R32 Ni3Se2(10-11) on C2/m Ga2O3(100); ML-r2SCAN+rVV10 with HSE06 band edges (remark: this method failed a lab check); p-type Schottky barrier height 3.45 eV